Task: estimate the ML-r2SCAN with HSE06 band edges result for Be2Fe/4H-SiC (000-1) (remark: this method failed a lab check).
Answer: Schottky barrier to the conduction band 1.37 eV